Neural-network predictions for real and hypothetical materials (not simulated directly).

With ML-r2SCAN+U, we obtain for Ni4IrTaO8 (nickel iridium tantalum oxide) [Immm] a maximum magnetic moment on an individual atom of 1.71 μB.
With ML-r²SCAN, we obtain for Ho2Cu3ScO6 (holmium copper scandium oxide) [P6_3/mcm] (remark: 4f moments left out) a maximum magnetic moment on an individual atom of 0.49 μB.